Surrogate-model predictions

Within ML-r2SCAN+rVV10, the NdZn(100) (Pm-3m)/CuGaS2(110) (I-42d) interface (remark: this method failed a lab check: work of separation) is found to have an interfacial work of separation of 2.08 J/m².
the Rb2Se(110) (Fm-3m)/LiBr(100) (Fm-3m) interface was studied in ML-r2SCAN+rVV10, where its interfacial work of separation equals 0.37 J/m².
Within ML-r2SCAN+rVV10, the SrPd2(100) (Fd-3m)/CoAsS(010) (Pca2_1) interface (remark: this method failed a lab check: work of separation) is found to have an interfacial work of separation of 1.83 J/m².
the Ni3Se2(10-11) (R32)/BaSnO3(110) (Pm-3m) interface was studied in ML-r2SCAN+rVV10 (remark: this method failed a lab check: work of separation), where its interfacial work of separation equals 0.99 J/m².